A fitted model's guesses (not calculations).

BiSbTe₃ in R3m, rhombohedral, interstitial magnesium
functional: an ML model of the study of a defect (r²SCAN+rVV10, against HSE06's band edges)
remark: further charges may be stable
E_form (mid-gap Fermi level, growth conditions favoring the defect): 1.1 eV

Hf in P6/mmm, hexagonal, dilute Ba impurity
functional: ML-r²SCAN
E_sol relative to the pure solute element: 3.1 eV

LiZnP in P4̄3m, cubic
functional: ML-r²SCAN
rigidity modulus: 55 GPa

CsRb₂KBr₄ in P2/m, monoclinic
functional: ML-r²SCAN+rVV10
conduction-band effective mass: 0.4 m0